Predictions of a model fitted to DFT for possibly hypothetical materials.

[ML-r²SCAN] a-(GeO2)0.446(TiO2)0.411(Al2O3)0.143 (remark: a learned potential made the glass): static relative permittivity = 11.6
[ML-r²SCAN] a-HfO2 with a crystalline Rh3Ir overlayer, interfacial oxygen 4.5 nm⁻² (remark: a learned potential made the glass): ideal work of separation with unrelaxed surfaces = 1.75 J m⁻²
[ML-r2SCAN+rVV10] C in P6_3/mmc, dilute-limit Zr incorporation: dissolution energy from the elemental solute = 5.09 eV
[ML-r2SCAN+rVV10 with HSE06 band edges] BeZnGe2As3P in C2, Ge on Be's site (remark: further charges may be stable): (+/0) charge transition level above the VBM = 1.19 eV
[ML-r²SCAN] BaNaAsS3 in Pmn2_1: K0 = 26.4 GPa
[ML-r2SCAN+rVV10 with HSE06 band edges] GaSr2SiP in P2_1/m, point defect Sn_Ga, under the most favorable growth conditions for the defect (remark: further charges may be stable): defect formation enthalpy with the Fermi energy at midgap = 0.79 eV
[ML-r2SCAN+rVV10] PbSb3S2 in P6_3/mmc: ΔEf = -0.22 eV per atom
[ML-r2SCAN+U] Mn6MgF17 in P-1: hole effective mass = 5.8 m0
[ML-r2SCAN+rVV10 with HSE06 band edges] Au(111) bonded to ThO2(110): φBn = 4.31 eV
[ML-HSE06] AuAg2AlMg4S8 in Pmn2_1: predicted E_gap = 1.24 eV
[ML-r²SCAN] Ca2MnWO6 in P-1: ΔEf = -2.75 eV per atom
[ML-r²SCAN] Cs2Nb5Sb in R3m, (10-14) facet: work function = 2.36 eV
[ML-r2SCAN with HSE06's shift] a-(Al2O3)0.87(Ta2O5)0.09(Sc2O3)0.04 (remark: a learned potential made the glass; this method failed a lab check): predicted Tauc-plot optical bandgap = 5.37 eV
[ML-r2SCAN+rVV10 with HSE06 band edges] Co(0001) bonded to MgAl2O4(001): φBn = 3.30 eV
[ML-r²SCAN] Ag13Co20La15 in F-43m, point defect V_Ag^0, under silver-rich conditions: E_form = 0.26 eV
[ML-r²SCAN] MoYN in P4/mmm: ΔEf = -1.10 eV per atom